Predictions of a model fitted to DFT for materials that may not exist

ML-r2SCAN with HSE06's shift run on glassy Ga48S43As5Ag4 (remark: a learned potential made the glass; this method failed a lab check) finished: estimated Tauc gap = 1.6 eV
ML-r2SCAN with HSE06's shift run on amorphous Ta53Hf47 oxide (remark: a learned potential made the glass; this method failed a lab check) finished: estimated Tauc gap = 4.8 eV
ML-r2SCAN with HSE06's shift run on glassy Si0.57La0.24B0.19O0.86N0.62 (remark: a learned potential made the glass; this method failed a lab check) finished: estimated Tauc gap = 4.7 eV
ML-r2SCAN with HSE06's shift run on amorphous Si50K38B12 oxide (remark: a learned potential made the glass; this method failed a lab check) finished: estimated Tauc gap = 6.0 eV
ML-r2SCAN with HSE06's shift run on glassy Ta2O5-PbO-HfO2 (molar ratio 49.3:29.9:20.9) (remark: a learned potential made the glass; this method failed a lab check) finished: estimated Tauc gap = 4.4 eV
ML-r2SCAN with HSE06's shift run on glassy Se77Te13In10 (remark: a learned potential made the glass; this method failed a lab check) finished: estimated Tauc gap = 1.1 eV
ML-r2SCAN with HSE06's shift run on glassy HfO2-Y2O3 (molar ratio 90.1:9.9) (remark: a learned potential made the glass; this method failed a lab check) finished: estimated Tauc gap = 5.5 eV
ML-r2SCAN with HSE06's shift run on glassy Al2O3-B2O3-BaO-SiO2 (molar ratio 39.2:20.8:24:16) (remark: a learned potential made the glass; this method failed a lab check) finished: estimated Tauc gap = 6.3 eV
ML-r2SCAN with HSE06's shift run on glassy Se81Te13Sn6 (remark: a learned potential made the glass; this method failed a lab check) finished: estimated Tauc gap = 1.1 eV
ML-r2SCAN with HSE06's shift run on glassy TiO2-B2O3-Al2O3 (molar ratio 65.8:18.1:16.1) (remark: a learned potential made the glass; this method failed a lab check) finished: estimated Tauc gap = 4.2 eV
ML-r2SCAN with HSE06's shift run on amorphous Ta39Hf39As22 oxide (remark: a learned potential made the glass; this method failed a lab check) finished: estimated Tauc gap = 4.9 eV
ML-r2SCAN with HSE06's shift run on glassy Te49Se30Ge21 (remark: a learned potential made the glass; this method failed a lab check) finished: estimated Tauc gap = 0.9 eV
ML-r2SCAN with HSE06's shift run on glassy HfO2-Nb2O5-SiO2 (molar ratio 90.4:6.4:3.2) (remark: a learned potential made the glass; this method failed a lab check) finished: estimated Tauc gap = 4.5 eV
ML-r2SCAN with HSE06's shift run on glassy La2O3-TiO2-ZrO2-SrO (molar ratio 37:34.2:23.3:5.5) (remark: a learned potential made the glass; this method failed a lab check) finished: estimated Tauc gap = 4.7 eV
ML-r2SCAN with HSE06's shift run on amorphous Hf40Ti27Zn23Nb10 oxide (remark: a learned potential made the glass; this method failed a lab check) finished: estimated Tauc gap = 4.3 eV
ML-r2SCAN with HSE06's shift run on glassy S40Ge37Ga23 (remark: a learned potential made the glass; this method failed a lab check) finished: estimated Tauc gap = 0.9 eV